{"formula": "La3NiSn3", "sg": "C2/m", "xc": "ML-DFT (r2SCAN)", "plasma frequency along the direction where it is lowest [eV]": 1.33}
{"formula": "Te₆RhICl₃F₃", "sg": "P1̄, triclinic", "xc": "ML-r²SCAN+rVV10", "electron effective mass along [001] [mₑ]": 0.76}